Predictions of a model fitted to DFT for real and hypothetical materials (not calculations).

Within ML-DFT-r2SCAN, Pt2PdZn3 [P4/mmm] is found to have a Drude plasma energy ħΩ_p of 6.94 eV.
Within ML-DFT-r2SCAN, Nb5Co3SnRu6Au3 [P1] is found to have a Drude plasma energy ħΩ_p of 1.99 eV.
Within ML-DFT-r2SCAN, LaMnPtC2 [I-4m2] is found to have a Drude plasma energy ħΩ_p of 3.12 eV.
Within ML-DFT-r2SCAN, La2Ni3FePt4 [P-4m2] is found to have a Drude plasma energy ħΩ_p of 2.85 eV.
Sc4RhNi2 [R-3m] was studied in ML-DFT-r2SCAN, where its Drude plasma energy ħΩ_p equals 3.65 eV.
Within ML-DFT-r2SCAN, Ti5Tl [R32] is found to have a Drude plasma energy ħΩ_p of 1.88 eV.
Within ML-DFT-r2SCAN, Sc2MgRh5Si2 [P4/mbm] is found to have a Drude plasma energy ħΩ_p of 3.38 eV.
IrRh4Ge2 [R-3m] was studied in ML-DFT-r2SCAN, where its Drude plasma energy ħΩ_p equals 5.55 eV.